Within ML-r²SCAN, Al5ZnNi3Pt in P6mm is found to have a modulus of rigidity of 76 GPa. Hg2SiSe4 in I-4 was studied in ML-r²SCAN, where its ε_∞ (r2SCAN) equals 8. Within ML-r2SCAN+rVV10, amorphous B76N21H3 at 2.595 g/cm³ (remark: a learned potential made the glass) is found to have a Young's modulus (Y) of 389 GPa. Within ML-r²SCAN, V16B15 in C2 is found to have a formation energy per atom of -0.8 eV per atom. Within ML-HSE, the point defect Al_Mg in BaMgF4 in Cmc21 (remark: further charges may be stable) is found to have a transition level ε(+1/0) measured from the VBM of 8.4 eV. P-3m1 Co2AlSi2(11-20) on Fm-3m PbS(110) was studied in ML-r2SCAN+rVV10 (remark: this method failed a lab check), where its interface separation energy equals 1.2 J m⁻². Within ML-r2SCAN+rVV10, Rh (111)/single-layer WSSe (S side down) is found to have a rigid work of separation of 1.4 J m⁻². Nb3Ga14Au2 in I4/mmm was studied in ML-r²SCAN, where its predicted bandgap equals 0.0 eV. Within ML-r²SCAN, Ba3Ge4P6 in P21/m is found to have an ε_∞ of 9. Within ML-r2SCAN with HSE06's shift, amorphous Zn62In25W13 oxide (remark: a learned potential made the glass; this method failed a lab check) is found to have a predicted Tauc gap energy E_T of 3.0 eV. Within ML-r2SCAN+rVV10, glassy Si-N (41 at.% N, balance Si, 2.508 g/cc) (remark: a learned potential made the glass) is found to have a per-atom formation energy of -0.6 eV per atom. an α-Co2Si (101) contact on B1 LiF (100) was studied in ML-r2SCAN+rVV10 with HSE06 band edges (remark: this method failed a lab check), where its barrier height Φ_Bn equals 5.6 eV. Within ML-r2SCAN with HSE06 band edges, ZrNi2Si2 on top of 4H-SiC (000-1) (remark: this method failed a lab check) is found to have a barrier height Φ_Bn of 2.0 eV. a monoclinic Te2O5 (001)/tetragonal CuGaS2 (110) junction was studied in ML-r2SCAN+rVV10 with HSE06 band edges, where its E_v(film) - E_v(substrate) equals -2.4 eV. Within ML-r2SCAN with hybrid band edges, amorphous Sn0.8Zr0.2O2 on GaN (remark: a learned potential made the glass; this method failed a lab check) is found to have an electron injection barrier of -0.7 eV. Mg on Si's site in BaSi6ON8 in Imm2 was studied in ML-HSE (remark: further charges may be stable), where its transition level ε(0/-1) measured from the VBM equals 0.8 eV. Within an ML model of the study of adsorption in HSE06 (starting from r2SCAN's structures), Gd4O5(103) surface in P42mc is found to have a ΔE_O* (HSE06) of -2.5 eV. Within ML-r²SCAN, LiSiC(11-24) surface in P63/mmc is found to have an E_vac − E_F of 3.4 eV. Within ML-r2SCAN+rVV10 with HSE06 band edges, a rhombohedral Sr2NBr (10-14)/orthorhombic Ba2PdF6 (100) junction is found to have an E_v(film) - E_v(substrate) of 2.4 eV. SrTiO3/NaNbO3 on SrSnO3(001) was studied in an ML model of a dielectric-dependent hybrid + SOC (remark: this method failed a lab check), where its E_v(first layer) - E_v(second layer) equals 0.2 eV. KRb3Fe4Sb2O13 in P21/c was studied in ML-r2SCAN+U, where its effective mass of a hole (m*_h) equals 14 m_0. N_i diffusion in Y7Sc4ReN12 in P3m1 (path: the easiest) was studied in ML-r2SCAN on a learned potential's paths, where its diffusion barrier equals 1.6 eV. Within ML-r²SCAN, CsDy6GaSn6O20F6 in P-1 is found to have an effective mass of a hole (m*_h) of 6 m_0. Within ML-r2SCAN+U, NaLiTa2Mn2O8 in Pnma is found to have an effective mass of a hole (m*_h) of 9 m_0. Within ML-r²SCAN, the (011) surface of LaNi2Ga5 in Immm is found to have a surface energy γ of 1.3 J m⁻². Ca2La3Tl9Te2O9 in P-1 was studied in ML-r²SCAN (remark: without LO-TO splitting), where its highest Γ-point phonon frequency equals 492 cm^-1. Ti5Mn4Pd in P4/mmm was studied in ML-r²SCAN, where its Drude plasma energy ħΩ_p equals 3.6 eV. Ti (11-20)/single-layer HfSe2 was studied in ML-r2SCAN+rVV10 with HSE06 band edges (remark: this method failed a lab check), where its barrier height Φ_Bn equals 0.4 eV. Within ML-r²SCAN, C16H11ClN2OS2(001) surface in P-1 (from the bulk band edges) is found to have an ionization potential (IP) of 5.4 eV. VRh5Al4 in P4/mmm was studied in ML-r2SCAN, quasi-harmonic to first order, where its direction-averaged linear expansion coefficient α_L(300 K) computed with the r2SCAN functional equals 9 ppm/°C. CaLaZr2In4 in Amm2 was studied in ML-r²SCAN, where its formation energy per atom equals -0.5 eV per atom. Within ML-RPBE, CoRh4Sb4Se(11-20) surface in P3m1 is found to have a H adsorption energy (RPBE) of -0.2 eV.